Estimates, from a fitted model

Each compound, then its ML-estimated bulk modulus K [GPa]
Mn4B2H2PbO18F4 | 25.5
Mg3CdB4Se10 | 40.7
MnMo2 | 234
Sm1.9Cr0.1Ir2O7 | 200
Rb6Mn2BiCl13 | 19.5
Li2NiSeO5 | 88
F0.6O0.4 | 5.2
Zn0.98As0.02S | 76
In2AlTe | 38.6
V0.87Pd0.08Ru0.92Sb | 146
Sr3Cr2(SnO4)3 | 150
MnCu2O4 | 132
Ca11In3C8 | 55
SrEu10Fe2Sn4As14 | 46.8
Ba2CaSeO6 | 124
InSb6Cl2 | 29.9
Co0.04BiPb0.96ClO2 | 49.1
Cs3Bi1.9Sb0.1 | 13.0
Sc3Co4PrO12 | 208
Sr5YTi6NbO21 | 150
BaSm2Rh2O7 | 147
Al0.801Tl0.089B2 | 164
Rb5Fe3Br14 | 15.1
KBCl4 | 10.4